non-crystalline SiO2–MgO–Al2O3 (62.2 mol% SiO2, 26.7 mol% MgO, 11.1 mol% Al2O3) was studied in an ML model of a learned potential, where its mass density (ρ) equals 2.5 g/cm³.

non-crystalline SiO2–TiO2–SrO (53 mol% SiO2, 34 mol% TiO2, 13 mol% SrO) was studied in an ML model of a learned potential, where its mass density (ρ) equals 3.1 g/cm³.

Within an ML model of a learned potential, amorphous Ge14Se86 is found to have a mass density (ρ) of 4.0 g/cm³.

non-crystalline Si0.76Sc0.17Al0.07O1.1N0.52 was studied in an ML model of a learned potential, where its mass density (ρ) equals 2.8 g/cm³.

Within an ML model of a learned potential, non-crystalline Ga10As39Se51 (at.%) is found to have a mass density (ρ) of 4.4 g/cm³.

Within an ML model of a learned potential, amorphous Sb71Mg15Al14 oxynitride with 39% N is found to have a mass density (ρ) of 4.9 g/cm³.

non-crystalline SiO2–La2O3–Y2O3 (81 mol% SiO2, 11.9 mol% La2O3, 7.1 mol% Y2O3) was studied in an ML model of a learned potential, where its mass density (ρ) equals 3.5 g/cm³.

non-crystalline Si-Ta-Sc-O-N (cation ratio Si:Ta:Sc = 63:31:6, N/(N+O) = 0.2) was studied in an ML model of a learned potential, where its mass density (ρ) equals 4.1 g/cm³.